Within ML-r2SCAN, VNb3Na4O12 (C2/c) is found to have a me* of 4.7 m₀.
Within ML-r2SCAN+rVV10, Sn3AsSe4O (P21) is found to have a me* of 1.11 m₀.
Al2FeTeS3 (P-3m1) was studied in ML-r2SCAN+rVV10, where its me* equals 5.3 m₀.
Within ML-r2SCAN+rVV10, C8H6Cl2O2 (P-1) is found to have a me* of 4.6 m₀.
Rb2YCsCl6 (R-3) was studied in ML-r2SCAN+rVV10, where its me* equals 2.21 m₀.
W2SnPbO8 (P41212) was studied in ML-r2SCAN+rVV10, where its me* equals 4.5 m₀.
C17H18N2OS (P-1) was studied in ML-r2SCAN+rVV10, where its me* equals 6.1 m₀.
Within ML-r2SCAN+rVV10, Pb2BF7 (P-1) is found to have a me* of 1.17 m₀.
Ga7BiS8 (P4/nmm) was studied in ML-HSE06 + spin-orbit coupling, where its me* equals 0.44 m₀.
Within ML-r2SCAN+U, Cs2ZnPO4F (P21/c) is found to have a me* of 0.46 m₀.
Within ML-r2SCAN, ZrTh2O6 (C2/c) is found to have a me* of 2.9 m₀.
AgZn2Be2AsSe7 (I-4) was studied in ML-r2SCAN, where its me* equals 0.44 m₀.
Within ML-HSE06, WAg2CaS4 (Imm2) is found to have a me* of 0.84 m₀.
In2PbS4 (Cmcm) was studied in ML-r2SCAN, where its me* equals 0.39 m₀.
Within ML-r2SCAN, LuZrO3F (R3m) is found to have a me* of 2.09 m₀.
Ga2In2CdZnTe4Se4 (P1) was studied in ML-r2SCAN+rVV10, where its me* equals 0.165 m₀.